{"compound": "Mo7O25Tl2Zr3", "space_group": "C2/m", "method": "ML-r2SCAN+U", "energy of the lowest non-ferromagnetic order relative to the ferromagnetic state [meV per magnetic atom]": -2}
{"compound": "CaGa12InMo3Zr3", "space_group": "R3m", "method": "ML-r2SCAN", "solar absorptance αs (opaque) [%]": 44.5}
{"compound": "BaZnO2(01-12) (P3_121) on CaMg2Sb2(0001) (P-3m1)", "method": "ML-r2SCAN+rVV10", "shortest nearest-neighbor distance across the interface [Å]": 1.91}
{"compound": "Ta2Ti3Zn2Ru2", "space_group": "P6/mmm", "method": "ML-r2SCAN", "ħω_p (intraband, unscreened) [eV]": 3.35}